# Values estimated by a neural network for real and hypothetical materials

With ML-r²SCAN+rVV10, we obtain for the Ga(010)–Nb-terminated Nb2AlC(0001) (211 MAX type) interface (remark: this method failed a lab check) a work of separation of 3.70 J/m².